Within ML-r2SCAN+rVV10, Sr₂Tl₂GeTe₂S₄ (space group No. 2) is found to have a F_vib(200 K) of -13.7 meV/atom.